ML estimates for materials that may not exist

Q: What does ML-r²SCANh give for Ca$_{7}$PbMo$_{8}$O$_{32}$ (space group No. 82)?
A: The magnetic moment is 0.00 μB per atom.

Task: estimate the ML-r²SCAN result for Lu$_{3}$Ni$_{6}$Si$_{2}$ (space group No. 229) (remark: probably metallic, and in good metals electrons carry most of the heat).
Answer: minimum phonon thermal conductivity 1.0 W m⁻¹ K⁻¹

Q: What does ML-r²SCAN+SOC give for GaPSe$_{4}$ (space group No. 16)?
A: The spin-orbit-induced spin splitting in the valence band is 0.2 meV.

Q: What does ML-r²SCAN give for VInGa3 (space group P21/m)?
A: The interband part of Im ε(ω) at a photon energy of 1.25 eV is 38.